Estimates, from a fitted model

For each compound: ML-estimated fundamental band gap [electronvolts]; ML-estimated Debye temperature [kelvins]
Cs2CdSe2(H2O)2 is 3.04 160
Al$_{0.03}$Ga$_{0.97}$P is 2.27 440
Li$_{0.43}$Zn$_{0.57}$Ge$_{1.2}$Ga$_{0.8}$N$_{3}$ is 3.28 590
Cu$_{3}$NbS$_{1.6}$Se$_{2.4}$ is 2.20 260
K$_{2}$Cd$_{0.8}$Hg$_{0.2}$Cl$_{4}$ is 4.38 180
half-Heusler TbPtSb is 0.25 250
K$_{2}$Al$_{3}$AgS$_{6}$ is 3.40 260
TbV$_{2}$LaO$_{8}$ is 3.39 380
KHo$_{0.9}$Er$_{0.1}$S$_{2}$ is 3.87 290
TeHgCl is 2.17 130
S$_{0.91}$Pd$_{0.09}$ is 1.83 200
V$_{1.94}$Y$_{0.06}$O$_{5}$ is 2.15 440
TlAlTe3 is 0.97 140
Nb$_{2}$Ge$_{0.05}$Si$_{0.95}$Te$_{4}$ is 0.33 220
Gd3.94Nd0.06TiSe4O4 is 0.34 270
Ge0.2Ca0.8Se is 2.33 290
Ba$_{0.999}$Eu$_{0.001}$BrF is 6.85 220
CoH2PO5 is 3.10 510
SbMg is 0.73 250
NiH$_{14}$SeO$_{11}$ is 4.57 360
IrRuS$_{4}$ is 1.18 430
NaAlSi1.9Ge0.1O6 (C2/c) is 7.81 760
Cs0.45K0.55Tl0.84Cl3 is 2.70 130
SnSi$_{0.8}$Ge$_{0.2}$ is 0.74 310
Tl$_{2}$Zn$_{3}$Se$_{3.95}$Te$_{0.05}$ is 1.91 180
Ca$_{2}$PbSi$_{2}$O$_{7}$ is 4.69 430
Ge$_{0.03}$TePb$_{0.97}$ is 0.30 170
Na$_{2}$Tl$_{5}$P$_{3}$S$_{9}$ is 2.55 160
Cd$_{0.25}$Ni$_{0.75}$Al$_{2}$O$_{4}$ is 3.90 690
LiAg$_{3}$TbTe$_{4}$ is 1.06 160
Hf$_{0.9}$Sn$_{0.1}$S$_{2}$ is 1.84 230
SrK$_{2}$GeS$_{4}$ is 3.76 240